Estimates, from a fitted model

In contrast, CdFe0.5Y1.5O4 has an ML-estimated effective electron mass of 1.43 m0.